Properties predicted by machine learning for known or invented materials (not calculations)

| Formula | Theory | Remark | φBn [eV] |
|---|---|---|---|
| monolayer Bi2Se3 on TiS2 | ML-r²SCAN+rVV10 with HSE06 band edges | this method failed a lab check | 0.35 |
| Td-WTe2/1L PbI2 | ML-r²SCAN+rVV10 with HSE06 band edges | this method failed a lab check | 0.41 |
| HfSiS/1L h-BN | ML-r²SCAN+rVV10 with HSE06 band edges | this method failed a lab check | 3.63 |
| Mo (100)/1L PtS2 | ML-r²SCAN+rVV10 with HSE06 band edges | this method failed a lab check | 1.73 |
| monolayer Sb2Te3 on IrO2(110) | ML-r²SCAN+rVV10 with HSE06 band edges | this method failed a lab check | 0.07 |
| monolayer α-In2Se3 (octahedral In down) on NiSi2(111) | ML-r²SCAN+rVV10 with HSE06 band edges | this method failed a lab check | -0.44 |
| CuZn (110)/1L GaTe | ML-r²SCAN+rVV10 with HSE06 band edges | this method failed a lab check | 0.58 |
| monolayer TiS3 on NiSi2(111) | ML-r²SCAN+rVV10 with HSE06 band edges | this method failed a lab check | 0.21 |
| Fe (110)/1L PtSe2 | ML-r²SCAN+rVV10 with HSE06 band edges | this method failed a lab check | 1.15 |
| NbN (100)/1L WSe2 | ML-r²SCAN+rVV10 with HSE06 band edges | this method failed a lab check | 0.32 |
| monolayer MoSe2 on PdBi2 | ML-r²SCAN+rVV10 with HSE06 band edges | this method failed a lab check | 0.39 |
| Nb2CS2/1L phosphorene | ML-r²SCAN+rVV10 with HSE06 band edges | this method failed a lab check | 1.31 |
| Rh (110)/1L PtSe2 | ML-r²SCAN+rVV10 with HSE06 band edges | this method failed a lab check | 1.09 |
| RuAl (110)/1L PbI2 | ML-r²SCAN+rVV10 with HSE06 band edges | this method failed a lab check | 0.72 |
| Ru (10-10)/1L PdSe2 | ML-r²SCAN+rVV10 with HSE06 band edges | this method failed a lab check | 1.16 |
| monolayer PdS2 on Ni(110) | ML-r²SCAN+rVV10 with HSE06 band edges | this method failed a lab check | 0.87 |
| Pd (111)/1L ZrS2 | ML-r²SCAN+rVV10 with HSE06 band edges | this method failed a lab check | 0.62 |
| Pt3Sn (111)/1L BiOI | ML-r²SCAN+rVV10 with HSE06 band edges | this method failed a lab check | 0.02 |
| monolayer BiOBr on Sn(101) | ML-r²SCAN+rVV10 with HSE06 band edges | this method failed a lab check | -0.35 |
| Au (110)/1L GeSe | ML-r²SCAN+rVV10 with HSE06 band edges | this method failed a lab check | 0.95 |
| Sn (101)/1L SnSe | ML-r²SCAN+rVV10 with HSE06 band edges | this method failed a lab check | 0.74 |
| PdTe2/1L SnS2 | ML-r²SCAN+rVV10 with HSE06 band edges | this method failed a lab check | 0.26 |
| HfTe2/1L SnSe | ML-r²SCAN+rVV10 with HSE06 band edges | this method failed a lab check | 1.44 |
| IrTe2/1L Bi2Te3 | ML-r²SCAN+rVV10 with HSE06 band edges | this method failed a lab check | -0.25 |